Estimated by a model fitted to DFT

## α-Al2O3, Be on Al's site next to Hf on Al's site
estimated HSE06 results
remark: shallow levels aren't counted
ε(+2/+1) above the valence band maximum: 0.47 eV